Machine-learning estimates, not calculations

Formula; Space group; Case; Method; Result
ZB InP; -; one Mn atom in an interstitial position and Mo on the In sublattice side by side; ML-HSE06; charge-conserving binding energy for Mo_In(0) + Mn_i(0) → Mo_In–Mn_i(0) 0.95 eV
α-alumina; R-3c, rhombohedral; interstitial vanadium atom paired with Ca at the Al position; surrogate HSE; binding energy (positive = bound) for Ca_{Al}⁻¹ + vanadium_{i}⁺² ⇌ (Ca_{Al}–vanadium_{i})⁺¹ 1.16 eV
HfZrO4; Pc; single K atom replacing Zr immediately neighbouring the Re-on-Zr substitution, an ordered alloy; surrogate HSE06; neutral-state association energy 6.12 eV
4H-SiC; P63mc; Ga_C-Ga_Si pair; ML-estimated HSE06; defect-pair binding energy for Ga_C(0) + Ga_Si(-1) → Ga_C–Ga_Si(-1) 0.24 eV
Cu2O; Pn-3m; Ta replacing a Cu atom paired with Zn substituting for Cu; estimated HSE06; binding energy (Fermi level at the valence band's top) -0.74 eV
C; #227; substitutional In impurity paired with vanadium at an interstitial site; ML-predicted HSE06 hybrid DFT; association energy (positive if bound) for Fermi energy at the conduction band edge 1.04 eV
monoclinic HfO2; -; Mg substituting for Hf paired with Re substituting for Hf; ML-predicted HSE06; equilibrium binding energy at mid-gap 0.85 eV
bulk 2H-WSe2; -; Re substituting for W directly beside the Ni_i defect; ML-predicted HSE06; binding energy (positive if they attract) (Fermi level at mid-gap) -0.11 eV